# A fitted model's guesses for real and hypothetical materials (not first-principles results)

compound  symmetry  theory  ΔE to next CB [eV]
ErTlSe<sub>3</sub>  Pnma, no. 62  ML-r2SCAN meta-GGA  0.03